A fitted model's guesses for possibly hypothetical materials (not first-principles results):

AlAg4 (I4/m); ML-r2SCAN, quasi-harmonic to first order; r2SCAN-calculated average linear thermal expansivity at T = 300 K: 20.0 10⁻⁶/K
Sr4MgAg (P21/m); ML-r2SCAN, quasi-harmonic to first order; r2SCAN-calculated average linear thermal expansivity at T = 300 K: 19.6 10⁻⁶/K
Ag4(SO4)Te (P2_13); ML-DFT (r2SCAN); orientation-averaged linear expansion coefficient α(300 K): 16.1 10⁻⁶/K
Sr2Y4CuOs9Pd2 (Fm-3m); ML-r2SCAN, quasi-harmonic to first order; r2SCAN-calculated average linear thermal expansivity at T = 300 K: 8.1 10⁻⁶/K
ZrTaGa (P4/nmm); ML-DFT (r2SCAN); orientation-averaged linear expansion coefficient α(300 K): 7.4 10⁻⁶/K
barium aluminum gallium nitride (Ba3Al3Ga2N7) (Pnn2); ML-DFT (r2SCAN); orientation-averaged linear expansion coefficient α(300 K): 7.6 10⁻⁶/K
RbGaPo2 (I4/mcm); ML-DFT (r2SCAN); orientation-averaged linear expansion coefficient α(300 K): 26.1 10⁻⁶/K
titanium tantalum oxide (Ti4Ta2O13) (Ima2); ML-r2SCAN, quasi-harmonic to first order; r2SCAN-calculated average linear thermal expansivity at T = 300 K: 5.3 10⁻⁶/K
Pt13Ni16 intermetallic (I-43m); ML-r2SCAN, quasi-harmonic to first order; r2SCAN-calculated average linear thermal expansivity at T = 300 K: 10.6 10⁻⁶/K
lead bismuth molybdenum oxide (Pb3Bi2MoO9) (P4_12_12); ML-r2SCAN, quasi-harmonic to first order; r2SCAN-calculated average linear thermal expansivity at T = 300 K: 11.5 10⁻⁶/K
germanium(IV) sulfide (GeS2) (P3_121); ML-DFT (r2SCAN); orientation-averaged linear expansion coefficient α(300 K): 12.3 10⁻⁶/K
In4Si2Ni19 (P4/mcc); ML-r2SCAN, quasi-harmonic to first order; r2SCAN-calculated average linear thermal expansivity at T = 300 K: 12.4 10⁻⁶/K
Sc4Os2Ag intermetallic (I4/mmm); ML-r2SCAN, quasi-harmonic to first order; r2SCAN-calculated average linear thermal expansivity at T = 300 K: 8.7 10⁻⁶/K
Mg2SnSiP4 (P1); ML-r2SCAN, quasi-harmonic to first order; r2SCAN-calculated average linear thermal expansivity at T = 300 K: 4.5 10⁻⁶/K
HfAlSiNi2 (Pmmm); ML-r2SCAN, quasi-harmonic to first order; r2SCAN-calculated average linear thermal expansivity at T = 300 K: 8.9 10⁻⁶/K
iron titanium telluride (FeTiTe) (F-43m); ML-r2SCAN, quasi-harmonic to first order; r2SCAN-calculated average linear thermal expansivity at T = 300 K: 8.2 10⁻⁶/K
zirconium boride (ZrB4) (Pnnm); ML-DFT (r2SCAN); orientation-averaged linear expansion coefficient α(300 K): 5.6 10⁻⁶/K
yttrium tantalum carbide (YTaC2) (Pnma); ML-r2SCAN, quasi-harmonic to first order; r2SCAN-calculated average linear thermal expansivity at T = 300 K: 5.7 10⁻⁶/K
actinium hafnium protactinium oxide (Ac3Hf3PaO13) (P4mm); ML-r2SCAN, quasi-harmonic to first order; r2SCAN-calculated average linear thermal expansivity at T = 300 K: 6.6 10⁻⁶/K
rhenium ruthenium aluminum silicide (ReRuAlSi2) (I4mm); ML-r2SCAN, quasi-harmonic to first order; r2SCAN-calculated average linear thermal expansivity at T = 300 K: 6.7 10⁻⁶/K
yttrium aluminum gallium silicide (Y10Al6Ga4Si15) (Pm); ML-r2SCAN, quasi-harmonic to first order; r2SCAN-calculated average linear thermal expansivity at T = 300 K: 11.0 10⁻⁶/K
barium scandium titanium nitride (BaSc2TiN4) (Pm-3m); ML-r2SCAN, quasi-harmonic to first order; r2SCAN-calculated average linear thermal expansivity at T = 300 K: 9.4 10⁻⁶/K
CdAl2Te4 (Fd-3m); ML-r2SCAN, quasi-harmonic to first order; r2SCAN-calculated average linear thermal expansivity at T = 300 K: 9.6 10⁻⁶/K
Ba8Sc4Pa9Mo3O28 (P2); ML-r2SCAN, quasi-harmonic to first order; r2SCAN-calculated average linear thermal expansivity at T = 300 K: 7.8 10⁻⁶/K
YBiAs2S6 (Pna2_1); ML-r2SCAN+rVV10; orientation-averaged linear expansion coefficient α(300 K): 13.0 10⁻⁶/K
N4C3 (I-43d); ML-DFT (r2SCAN); orientation-averaged linear expansion coefficient α(300 K): 24.1 10⁻⁶/K
Nb5Ge3Y (P6_3/mcm); ML-r2SCAN, quasi-harmonic to first order; r2SCAN-calculated average linear thermal expansivity at T = 300 K: 7.7 10⁻⁶/K
CaZn2SbP (P2_1/c); ML-DFT (r2SCAN); orientation-averaged linear expansion coefficient α(300 K): 14.2 10⁻⁶/K
Ba10(TaO4)6Se (P-3); ML-DFT (r2SCAN); orientation-averaged linear expansion coefficient α(300 K): 10.7 10⁻⁶/K
Zr8GeSi7 (P-1); ML-r2SCAN, quasi-harmonic to first order; r2SCAN-calculated average linear thermal expansivity at T = 300 K: 7.7 10⁻⁶/K
CuGa(CO3)2 (P-1); ML-r2SCAN, quasi-harmonic to first order; r2SCAN-calculated average linear thermal expansivity at T = 300 K: 10.5 10⁻⁶/K
hafnium titanium carbide (HfTi3C4) (Pm-3m); ML-DFT (r2SCAN); orientation-averaged linear expansion coefficient α(300 K): 6.3 10⁻⁶/K